Machine-learning estimates, not calculations

Q: What does surrogate r2SCAN+rVV10 give for Ga2AsP(100) [zincblende (110)] on top of yttrium fluorosulfide (10-10)?
A: The work of separation is 0.76 J/m².

Task: estimate the surrogate r2SCAN+rVV10 result for PdHg(110) on top of zinc tin arsenide (110) (remark: this method failed a lab check: work of separation).
Answer: work of separation 1.19 J/m²

Q: What does surrogate r2SCAN+rVV10 give for Fm-3m HfB12(111) on P63/mmc Ti3Al(0001)?
A: The work of separation is 7.39 J/m².

Task: estimate the surrogate r2SCAN+rVV10 result for tantalum hemicarbide (01-11) on top of molybdenum diboride (10-11).
Answer: work of separation 4.67 J/m²

Q: What does surrogate r2SCAN+rVV10 give for Fm-3m Al(100) on Pnnm Bi2O2S(011) (remark: this method failed a lab check: work of separation)?
A: The work of separation is 1.07 J/m².

Q: What does surrogate r2SCAN+rVV10 give for magnesium(0001) on top of LiTl(110)?
A: The work of separation is 1.21 J/m².

Q: What does surrogate r2SCAN+rVV10 give for lanthanum ferrite (100) on top of aluminum antimonide (110)?
A: The work of separation is 1.2 J/m².

Q: What does surrogate r2SCAN+rVV10 give for thorium mononitride (100) on top of hexagonal niobium nitride (10-10)?
A: The work of separation is 2.74 J/m².

Q: What does surrogate r2SCAN+rVV10 give for palladium silicide (10-10) on top of silicon ditelluride (01-11)?
A: The work of separation is 1.72 J/m².

Q: What does surrogate r2SCAN+rVV10 give for hafnium pentatelluride (010) on top of ruthenium diphosphide (010) (remark: this method failed a lab check: work of separation)?
A: The work of separation is 0.45 J/m².

Task: estimate the surrogate r2SCAN+rVV10 result for tantalum hemicarbide (0001) on top of Hf3Te2(001).
Answer: work of separation 1.76 J/m²

Q: What does surrogate r2SCAN+rVV10 give for vanadium phosphide (10-10) on top of trimolybdenum silicide (100)?
A: The work of separation is 3.61 J/m².